Estimates from a network trained on simulations for materials that may not exist (not simulated directly).

ScPt2GaAl (space group I-4m2) by ML-DFT (r2SCAN) → real part of the relative permittivity at 633 nm -6.0
La8Ag4TeRh4O3 (space group R-3m) by ML-DFT (r2SCAN) → real part of the relative permittivity at 633 nm 3.0
Ru2Ta3 (space group P4/mmm, #123) by ML-DFT (r2SCAN) → real part of the relative permittivity at 633 nm 5.0
W2Ag3Mn2Se8O5 (space group R-3m, #166) by ML-r²SCAN+U → real part of the relative permittivity at 633 nm 8.1
InVPdAu (space group Pmmm, #47) by ML-DFT (r2SCAN) → real part of the relative permittivity at 633 nm 2.1
Pt7Ta3 (space group C2/m, #12) by ML-DFT (r2SCAN) → real part of the relative permittivity at 633 nm 13.4
GaNbZr2 (space group P4/mmm, #123) by ML-DFT (r2SCAN) → real part of the relative permittivity at 633 nm 4.5
HoFeNi3RhPb2 (space group Ima2) by ML-DFT (r2SCAN) → real part of the relative permittivity at 633 nm -2.6
Rh5Sc2Sb (space group Pbam, #55) by ML-DFT (r2SCAN) → real part of the relative permittivity at 633 nm 9.9
Cu7Zn6Mg11Ca10 (space group Cmmm, #65) by ML-DFT (r2SCAN) → real part of the relative permittivity at 633 nm -14.2
Zn2TiSc (space group Fm-3m, #225) by ML-DFT (r2SCAN) → real part of the relative permittivity at 633 nm 1.5
Co3Se2 (space group C2/c, #15) by ML-DFT (r2SCAN) → real part of the relative permittivity at 633 nm -0.5
Ni2Te3 (space group R-3m, #166) by ML-r²SCAN+rVV10 → real part of the relative permittivity at 633 nm -11.6
La2Nb4SiTe13Mo2 (space group Fmm2, #42) by ML-r²SCAN+rVV10 → real part of the relative permittivity at 633 nm 13.5
RhMo2B2 (space group Pnnm, #58) by ML-DFT (r2SCAN) → real part of the relative permittivity at 633 nm -4.2
FZrIr4 (space group F-43m) by ML-DFT (r2SCAN) → real part of the relative permittivity at 633 nm 0.4
Ga5Ag6Sc (space group Cmmm, #65) by ML-DFT (r2SCAN) → real part of the relative permittivity at 633 nm -19.8
Al9Ru2Sc3 (space group Immm, #71) by ML-DFT (r2SCAN) → real part of the relative permittivity at 633 nm 2.5
ordered GaAgSn0.5Ge0.5 (space group I4mm, #107) by ML-DFT (r2SCAN) → real part of the relative permittivity at 633 nm -22.9
Pd6Ba2SSb (space group R-3m, #166) by ML-DFT (r2SCAN) → real part of the relative permittivity at 633 nm 3.4
Mo4W3Nb4 (space group C2/m, #12) by ML-DFT (r2SCAN) → real part of the relative permittivity at 633 nm -3.8
Cu9PdNi2 (space group P4/mmm, #123) by ML-DFT (r2SCAN) → real part of the relative permittivity at 633 nm -11.2
Ca5Re2Si2Tc4Au3 (space group P4/mmm, #123) by ML-DFT (r2SCAN) → real part of the relative permittivity at 633 nm 2.7
CrRh6Al5 (space group Immm) by ML-DFT (r2SCAN) → real part of the relative permittivity at 633 nm 1.6
AgTaZr (space group P4/nmm, #129) by ML-DFT (r2SCAN) → real part of the relative permittivity at 633 nm 5.4
IrSn6TcLa2 (space group Pmn21, #31) by ML-DFT (r2SCAN) → real part of the relative permittivity at 633 nm 5.3
Al4AuCo3 (space group P4/mmm, #123) by ML-DFT (r2SCAN) → real part of the relative permittivity at 633 nm 1.5
Ba2Ca6S (space group Fm-3m) by ML-DFT (r2SCAN) → real part of the relative permittivity at 633 nm -4.4
CoCu6Ni (space group I4/mmm, #139) by ML-DFT (r2SCAN) → real part of the relative permittivity at 633 nm -13.3
Ge3Ga7Al2 (space group Cmmm) by ML-DFT (r2SCAN) → real part of the relative permittivity at 633 nm -32.8
Ru9ZnGe2 (space group I4/mmm) by ML-DFT (r2SCAN) → real part of the relative permittivity at 633 nm -6.1
Ca3Pt3Si (space group C2/m) by ML-DFT (r2SCAN) → real part of the relative permittivity at 633 nm -2.3